CaSnO3/LaY0.5Al0.5O3 interface, strained to K0.5Ag0.5NbO3 (001) / an ML model of a dielectric-dependent hybrid + spin-orbit coupling (remark: this method failed a lab check) / conduction band discontinuity ΔEc (positive if higher in LaAl0.5Y0.5O3) 2.59 eV
Im-3m Ta(110) on C2/m Ga2O3(100) / ML-r2SCAN+rVV10 with HSE06 band edges (remark: this method failed a lab check) / n-SBH 0.05 eV
AgCuZnSnTe4 [I-4], Cu vacancy / ML-r2SCAN+rVV10 with HSE06 band edges (remark: further charges may be stable) / charge-state transition level (0/1-) referenced to the VBM 0.03 eV
Ac3NdRh12O24 [C2/m], N on O's site / ML-HSE06 hybrid DFT (remark: further charges may be stable; 4f levels left out) / charge-state transition level (0/1-) referenced to the VBM 1.17 eV
AlTaCl8 [No. 63] / ML-r2SCAN+rVV10 / hole effective mass mp* 5.0 m_0
Ba3CuMnO6 [No. 15] / ML-r2SCAN and HSE06 / static k value 15.5
orthorhombic Y3Ge4(001)/orthorhombic BaCO3(100) interface / ML-r2SCAN+rVV10 with HSE06 band edges (remark: this method failed a lab check) / n-SBH 1.74 eV
MgZn2MnF8 [No. 82] / ML-r2SCAN+U / conduction-band effective mass 0.50 m_0
amorphous Ta–Hf–La–O (13.7 at.% Ta, 10.1 at.% Hf, 8.8 at.% La and 67.5 at.% O) / ML-r2SCAN+rVV10 (remark: a learned potential made the glass) / material density 7.93 g/cm^3
Hf4Ti8O19 [No. 17], V_O migration, ion charge: 2, path: the easiest / ML-r2SCAN on a learned potential's paths / diffusion energy barrier 1.02 eV
Be4Al3Pb2F18 [No. 160] / ML-r2SCAN meta-GGA / estimated band gap 0.00 eV
Cu2Ga2Te3S [No. 5], silicon-on-gallium substitution / ML-DD-RSH-CAM (remark: further charges may be stable) / charge-state transition level (1+/0) referenced to the VBM 1.50 eV
Cs2AtF3 [No. 12] / ML-HSE06 hybrid DFT / estimated band gap 3.60 eV
amorphous In–Sn–Si–O (19.4 at.% In, 11.7 at.% Sn, 5.5 at.% Si and 63.4 at.% O) / ML-r2SCAN+rVV10 (remark: a learned potential made the glass) / Young modulus 106 GPa
In2CaSnO6 [No. 8] / ML-r2SCAN meta-GGA / hole effective mass mp* 3.4 m_0
CoFe4(113) [No. 69] / ML-r2SCAN meta-GGA / WF 4.67 eV
Sr6Bi2B12Se27 [No. 146] / ML-r2SCAN meta-GGA / shear modulus of elasticity 12.7 GPa
ZrMo2/Si(110) metal-semiconductor junction, with N segregation / ML-r2SCAN with HSE06 band edges (remark: this method failed a lab check) / n-SBH 0.38 eV
NbIr on CdTe(001) / ML-r2SCAN meta-GGA / specific interface energy γi 1.12 J m⁻²
zircon-type HfSiO4(100) on top of tetragonal BaTiO3(100) / ML-r2SCAN+rVV10 with HSE06 band edges / valence band discontinuity ΔEv (positive if higher in HfSiO4) -0.96 eV
RbNa2Cd2F7(101) [No. 139], from the bulk band edges / ML-HSE06 hybrid DFT / IP 7.54 eV
amorphous NiZrN (atomic ratio Ni:Zr:N = 64:13:23) / ML-r2SCAN meta-GGA (remark: a learned potential made the glass) / material density 7.74 g/cm^3
CsCdInS3(112) [No. 63] / ML-r2SCAN+rVV10 / IP 5.35 eV
MnTeSe [Im-3m] / ML-r2SCAN meta-GGA / Drude plasma energy ħΩ_p 4.29 eV
Ta2CuAl3(0001) [No. 194] / ML-RPBE / E_ads(H) from RPBE -0.60 eV
Ga0.875In0.125Sb/InAs interface, strained to AlSb (001) / ML-HSE06 + spin-orbit coupling (remark: this method failed a lab check) / valence band discontinuity ΔEv (positive if higher in In0.125Ga0.875Sb) 0.54 eV
BaGeTeO6 [P-6c2] / ML-r2SCAN meta-GGA / clamped-ion dielectric permittivity ε(∞) 3.26
Co2InAlO6 [No. 146] / ML-r2SCAN meta-GGA / estimated band gap 1.74 eV
amorphous AlTaO4/Ge7Sn interface / ML-r2SCAN with hybrid band edges (remark: a learned potential made the glass; this method failed a lab check) / conduction band discontinuity ΔEc (positive if higher in AlTaO4) 2.51 eV
P63mc BeO(11-20) on P4/nmm SrHBr(001) / ML-r2SCAN+rVV10 (remark: this method failed a lab check) / work of separation 0.23 J m⁻²
ZrNi2Si2/InGaAs2(110) metal-semiconductor junction / ML-r2SCAN meta-GGA / specific interface energy γi 1.08 J m⁻²
amorphous AlN (atomic ratio Al:N = 32:68) / ML-r2SCAN meta-GGA (remark: a learned potential made the glass) / formation energy -0.91 eV atom⁻¹